Q: What does ML-DFT-r2SCAN give for glassy silicon zirconium tantalum oxynitride (Zr/(Si+Zr+Ta) = 0.17, Ta/(Si+Zr+Ta) = 0.05, N/(N+O) = 0.5) (remark: a learned potential made the glass)?
A: The static relative permittivity εr is 9.5.

Q: What does ML-DFT-r2SCAN give for amorphous Si34S66 (remark: a learned potential made the glass)?
A: The static relative permittivity εr is 4.75.

Task: estimate the ML-DFT-r2SCAN result for glassy Al₀.₄₅Ti₀.₂₈Hf₀.₂₇O₁.₇₇₅ (remark: a learned potential made the glass).
Answer: static relative permittivity εr 16.1

Task: estimate the ML-DFT-r2SCAN result for amorphous Zn79B16Si5 oxide (remark: a learned potential made the glass).
Answer: static relative permittivity εr 10.6